Estimates from a network trained on simulations for possibly hypothetical materials:

crystal; symmetry; case; method; average lattice thermal conductivity κ_L at 300 K without isotope scattering (Boltzmann transport equation, r2SCAN) [W/(m·K)]
K2Pd3Te4; #69; temperature: 300; ML-r2SCAN meta-GGA; 0.6